Values estimated by a neural network for real and hypothetical materials

Si₂₈.₃Lu₈.₅O₅₁.₂N₁₂ glass
functional: ML-r2SCAN with HSE06's shift
remark: a learned potential made the glass; this method failed a lab check
estimated Tauc gap: 5.4 eV

R-3m NaLuS2(10-11) on R-3m AgScO2(0001)
functional: ML-r2SCAN+rVV10 with HSE06 band edges
valence offset (film less substrate): -0.4 eV

triclinic Ni₇RhSi₈ (P1̄), (1̄11) surface
functional: an ML model of the study of adsorption in HSE06 (starting from r2SCAN's structures)
adsorption energy of H by HSE06: -0.6 eV

Si₃₃.₄Al₂.₉O₄₉.₁N₁₄.₇ glass
functional: ML-r2SCAN+rVV10
remark: a learned potential made the glass
formation energy: -2.5 eV/atom

Cd (0001)/rhombohedral perovskite-type LaAlO₃ (101̄0)
functional: ML-r2SCAN+rVV10 with HSE06 band edges
electron barrier: 1.5 eV

tin niobium indium oxide glass (Sn₀.₆₆Nb₀.₁₇In₀.₁₇O₂)
functional: ML-r2SCAN+rVV10
remark: a learned potential made the glass
formation energy: -2.0 eV/atom

β-AlGaO₃/β-Al₀.₇₅In₀.₂₅GaO₃ heterojunction grown on β-Al₀.₇₅Ga₁.₂₅O₃(001)
functional: an ML model of a dielectric-dependent hybrid with spin–orbit coupling
remark: this method failed a lab check
hole barrier from the first layer into the second: -0.1 eV

Zn (I4/mmm), dilute Sn solute
functional: ML-r2SCAN
heat of solution from its element: 0.8 eV

monoclinic Ag₂MoO₃S (C2/m), (001) surface, from the bulk band edges
functional: ML-r2SCAN
ionization potential: 6.3 eV

trigonal CsPuCl₆ (P3̄1c)
functional: ML-r2SCAN+rVV10
estimated band gap: 1.2 eV

NiSb (101̄0) on a MnSe (100) substrate
functional: ML-r2SCAN+rVV10 with HSE06 band edges
remark: this method failed a lab check
electron barrier: 1.7 eV

orthorhombic NbCu₃ (Cmcm)
functional: ML-r2SCAN
bulk modulus: 174 GPa

monoclinic Ag₂BeSiO₄ (P2₁/c), (102̄) surface, from the bulk band edges
functional: ML-r2SCAN
ionization potential: 5.8 eV

orthorhombic YV₅Al₇ (Imm2), (001) surface
functional: ML-r2SCAN
adsorption energy of H by r2SCAN: -0.8 eV

tetragonal Sr₂Ni₄SbAs₃ (P4̄m2)
functional: ML-r2SCAN
shear modulus: 42 GPa

TlLaBr4 (C2/m)
functional: ML-r2SCAN+rVV10
hole mass: 1.1 m_e

MgAs2 (P43212), C on As's site
functional: ML-r2SCAN with HSE06 band edges
remark: further charges may be stable
transition level above valence band (0/-1): 0.6 eV

cubic KCaIrH₆ (F4̄3m)
functional: ML-r2SCAN
energy of formation: -0.6 eV per atom

trigonal Sc₃CrIn₄CoBi₃ (P3m1)
functional: ML-r2SCAN
energy of formation: -0.3 eV per atom

rhombohedral RbNi₂Se₃ (R3̄m), P_Se defect
functional: ML-r2SCAN with HSE06 band edges
remark: further charges may be stable
transition level above valence band (0/-1): 1.0 eV

Ti12VTc3Ir8 (I212121), (110) surface
functional: ML-r2SCAN
adsorption energy of F by r2SCAN: -2.4 eV

rhombohedral GdGaO₃ (R3c)
functional: ML-HSE06, on the structure from r2SCAN+U
electronic permittivity: 4.1

orthorhombic ScAlCTe (Pna2₁), (010) surface
functional: an ML model of the study of adsorption in HSE06 (starting from r2SCAN+rVV10's structures)
adsorption energy of CO by HSE06: -0.9 eV

SrYIn6 (P4/mmm)
functional: ML-r2SCAN
shear modulus: 26 GPa

orthorhombic Ba₁₀Sr₄Ti₂Pd₃ (Cmcm)
functional: ML-r2SCAN
resistivity at 300 K: 148 μΩ cm

Cmcm TaB(001) on I-42m Cu2ZnGeS4(110)
functional: ML-r2SCAN+rVV10 with HSE06 band edges
remark: this method failed a lab check
electron barrier: 0.7 eV

monoclinic Ca₂FeSbO₆ (P2₁/m), Ca vacancy diffusion, ion charge: 2, path: the easiest
functional: ML-HSE06 on a learned potential's paths
migration barrier: 2.5 eV

tetragonal In₅GaI₈ (I4̄)
functional: ML-r2SCAN
mean electron mass: 0.8 electron masses

amorphous Hf54Zr26Co20 oxide
functional: ML-r2SCAN+rVV10
remark: a learned potential made the glass
Young's modulus: 139 GPa

monoclinic CaMgCdTe₃ (Cc)
functional: ML-GW (G0W0@r2SCAN)
estimated band gap: 3.5 eV

Nb₄N₅ on Si (001), with segregated Cl
functional: ML-r2SCAN with HSE06 band edges
remark: this method failed a lab check
electron barrier: 0.6 eV

C6H14FEuN10O7 (P-1)
functional: ML-r2SCAN+rVV10
energy of formation: -0.7 eV per atom